Machine-learning estimates, not calculations

ordered Hf0.5Zr0.5O2 (Pc), K–Cu defect pair (K_i–Cu_i), an ordered alloy
functional: ML-predicted HSE06
remark: shallow levels aren't counted
(+3/+2) triple donor level above the valence band: 2.1 eV

ZnO (P6_3mc), Ga_i diffusion, wurtzite, singly positive
functional: ML-estimated r2SCAN
migration barrier: 0.78 eV

LaAlO3 (R-3c), N migration by the interstitial mechanism, rhombohedral, charge +3
functional: surrogate HSE06
migration barrier: 1.57 eV

zinc-blende GaAs, Cl–Zn defect pair (Cl_i–Zn_Ga)
functional: estimated HSE06
Eb (Zn_Ga′ + Cl_i′ → (Zn_Ga-Cl_i)′′, positive = bound): -0.12 eV

YF3 (Pnma), Ge migration by the interstitial mechanism, orthorhombic, charge +2
functional: ML-predicted HSE06
migration barrier: 1.38 eV

La2O3 (P-3m1), Br_i diffusion, hexagonal, singly negative
functional: ML-predicted HSE06
migration barrier: 0.86 eV

Y2O3 (Ia-3), P migration by the interstitial mechanism, bixbyite, charge -1
functional: surrogate r2SCAN
migration barrier: 1.39 eV

diamond cubic Si (Fd-3m), Mg on Si's site next to Pd on Si's site
functional: ML-estimated HSE06
remark: shallow levels aren't counted
(0/-1) acceptor level above the valence band: 0.92 eV